ScInTeO6 in I4/mcm was studied in ML-r²SCAN, where its non-SOC r2SCAN band gap equals 2.7 eV. IrAsSe in Pca2_1 was studied in ML-HSE, where its estimated spin-orbit-corrected direct band-gap energy equals 2.4 eV. Within ML-HSE, CaSnF6 in Fm-3m is found to have an estimated spin-orbit-corrected direct band-gap energy of 8.3 eV. Within ML-r2SCAN+U, SnNi2VO6 in P1 is found to have a Weiss temperature of -33 K.